Predictions of a model fitted to DFT for real and hypothetical materials (not calculations):

| crystal | functional | remark | hole barrier from K0.5Ag0.5Ta0.5Nb0.5O3 into AgSbO3 [eV] |
|---|---|---|---|
| K0.5Ag0.5Ta0.5Nb0.5O3/AgSbO3 on NdScO3(001) | an ML model of a dielectric-dependent hybrid + spin-orbit coupling | this method failed a lab check | -0.4 |